Estimated by a model fitted to DFT

compound  space group  case  theory  remark  result
α-Al2O3  R-3c  Cl on O's site next to interstitial C  ML-DFT-HSE06  shallow levels aren't counted  transition level above valence band (+3/+2) 2.14 eV
ferroelectric orthorhombic HfO2  -  Si_{O}-Sc_{Hf} complex  ML-DFT-HSE06  shallow levels aren't counted  transition level above valence band (-2/-3) 3.69 eV
4H-SiC  -  H_{i}-Sc_{Si} complex  ML-estimated DFT-HSE06  shallow levels aren't counted  transition level above valence band (0/-2) 2.62 eV